Estimates, from a fitted model

For each compound: ML-estimated formation energy [eV/atom]; ML-estimated Debye temperature Θ_D [K]; ML-estimated volume per atom [Å³]; ML-estimated highest phonon frequency [cm⁻¹]; ML-estimated thermal conductivity [W/m·K]
Sr8Hf2Ni3W3O24: -2.87, 420, 12.5, 852, 2.5
Mn2O: -1.16, 440, 11.6, 476, 10
ScAgI4O12: -0.77, 250, 15.2, 838, 1.0
TiRu2: -0.33, 370, 14.6, 294, 14
Gd3Ga: -0.43, 200, 28, 144, 6.5
Cl6CuRb4: -1.85, 160, 30, 263, 0.79
CePrO4: -3.63, 430, 13.5, 526, 7.4
CoLa (P4/mmm, #123): -0.08, 180, 23, 199, 11
CaAl3: -0.28, 460, 21, 325, 50
Ir5Au6: 0.21, 240, 15.5, 177, 46
Yb2Hf2O7: -3.79, 450, 12.5, 751, 2.7
NiSi3: -0.21, 540, 14.7, 430, 29
yttrium tungstate (Y2W3O12) (P-421m, #113): -2.76, 290, 16.9, 990, 2.7
Na3Pb: -0.22, 170, 30, 174, 10
TiRh5: -0.39, 450, 14.0, 247, 44
Sr5Be3: 0.10, 210, 35, 344, 19
Ti(CW)2: -0.46, 510, 11.4, 735, 34
Pd2Bi: -0.30, 180, 18.0, 175, 18
Na3FeSb3: -0.33, 190, 28, 254, 1.2
H3AsO4: -1.19, 320, 10.6, 2779, 2.8
K2NaLuCl6: -2.42, 210, 28, 288, 1.2
Sm0.2Ho0.8CoO2.982: -2.65, 490, 10.5, 689, 3.4
Cs5SiTe3P9: -0.60, 160, 34, 632, 0.9
Gd0.92Y0.08CoO2.968: -2.62, 490, 10.6, 676, 4.6